V2Sr4O9 (No. 165) | ML-r²SCAN | m_e* in the ab plane 15.6 m_0
BeAs2O6 (No. 162) | ML-r²SCAN | m_e* in the ab plane 0.38 m_0
Bi3LuGd2Cl6O6 (No. 139) | ML-r2SCAN+rVV10 | m_e* in the ab plane 0.32 m_0
Rb2SiTe3O12 (No. 166) | ML-r²SCAN | m_e* in the ab plane 0.37 m_0
C4H8Br4Si (No. 114) | ML-r2SCAN+rVV10 | m_e* in the ab plane 1.58 m_0
NbCrGaO6 (No. 102) | ML-r2SCAN+U | m_e* in the ab plane 5.0 m_0
Tl2TeI2Br4 (I4/m) | ML-r2SCAN+rVV10 | m_e* in the ab plane 0.82 m_0
Ag3Rb2CsP2 (No. 194) | ML-r2SCAN+rVV10 | m_e* in the ab plane 0.279 m_0